Machine-learning estimates, not calculations

[ML-estimated hybrid DFT (HSE06)] ferroelectric orthorhombic hafnium(IV) oxide, Zr_Hf–H_i: pair binding energy (Zr_Hf^× + H_i′ -> (Zr_Hf-H_i)′, isolated defects minus complex) = 0.11 eV